Estimates, from a fitted model

# ML-estimated volume per atom [Å^3]; ML-estimated room-temperature thermal conductivity [W/(m K)]; ML-estimated formation enthalpy [eV/atom]; ML-estimated bulk modulus [gigapascals]; ML-estimated θ_D [K]
In$_2$Mg$_2$Ba is 29, 22, -0.36, 34.5, 226
Cu$_2$NaH$_3$S$_2$O$_{10}$ is 10.2, 2.2, -1.39, 53, 424
Al$_2$Ba$_3$O$_6$ is 16.2, 2.0, -3.30, 95, 351
Re$_2$P$_{0.6}$N$_{1.4}$ClF$_9$ is 16.3, 1.4, -1.85, 13.8, 167
CuTl$_3$Rb$_2$Se$_6$ is 30, 0.42, -0.56, 21.8, 144
Mg$_{1.6}$Zn$_{0.4}$Te$_3$O$_8$ is 14.3, 1.7, -1.69, 56, 318
KNa2DySi8S24 is 25, 1.3, -0.93, 21.5, 249
TeCrCl$_3$ is 25, 0.9, -1.00, 18.8, 186
Mg0.76Ca0.24Te is 30, 2.0, -1.23, 39.3, 229
HgKC$_3$Se$_3$N$_3$ is 23, 1.1, 0.12, 11.0, 136
Ca2PdN is 19.3, 11, -0.84, 73, 321
Ho$_{21}$Rb$_6$S$_{34}$Cl is 26, 1.5, -2.26, 53, 249
BeK$_2$Si$_4$O$_{10}$ is 13.4, 2.3, -3.03, 63, 547
CuTiSnO$_5$ is 11.2, 3.9, -2.15, 160, 509
CaCu2As8O23 is 12.7, 4.5, -1.50, 61, 405
Eu$_2$VSe$_7$As is 25, 0.8, -1.14, 41.0, 183
AlGe$_6$H$_4$NO$_2$ is 16.3, 2.5, -0.55, 29.5, 287
SmSi₆W₁₂ is 15.2, 11, -0.22, 257, 388
KCSO$_3$Cl$_3$ is 21, 1.1, -1.08, 8.8, 174
MnTm$_2$BaS$_5$ is 23, 1.1, -2.07, 65, 260
Ga$_{0.02}$Al$_{0.98}$Sb is 29, 28, -0.26, 57, 295
PdCs$_2$I$_4$ is 50, 0.71, -1.14, 8.9, 91.4
WN$_3$F$_7$ is 15.6, 1.3, -1.65, 10.0, 168
tetragonal ReSc$_2$B$_2$ (No. 127) is 13.0, 24, -0.69, 187, 506